Surrogate-model predictions

surrogate HSE06 hybrid DFT gives a Ga-on-Mo substitution adjacent to a Zr-on-Mo substitution (Ga$_\text{Mo}$–Zr$_\text{Mo}$) in 2H-moly disulfide a pairing energy (> 0 is attractive) for neutral defects of 0.58 eV.
ML-HSE06 hybrid DFT predicts that a F-on-O substitution adjacent to a Sc-on-Si substitution (F$_\text{O}$–Sc$_\text{Si}$) in low quartz (silicon(IV) oxide) has a pairing energy (> 0 is attractive) for F$_\text{O}$′ + Sc$_\text{Si}$′ ⇌ (F$_\text{O}$-Sc$_\text{Si}$)′′ of -0.28 eV.
surrogate HSE06 hybrid DFT gives a S-on-N substitution adjacent to an Y-on-Ga substitution (S$_\text{N}$–Y$_\text{Ga}$) in wurtzite gallium mononitride a pairing energy (> 0 is attractive) for S$_\text{N}^{•}$ + Y$_\text{Ga}^{×}$ ⇌ (S$_\text{N}$-Y$_\text{Ga}$)$^{•}$ of -0.15 eV.
surrogate HSE06 hybrid DFT gives a Nb-on-Ge substitution adjacent to a Sr-on-Ge substitution (Nb$_\text{Ge}$–Sr$_\text{Ge}$) in rutile germanium(IV) oxide (P4$_{2}$/mnm, no. 136) a pairing energy (> 0 is attractive) for neutral defects of 3.49 eV.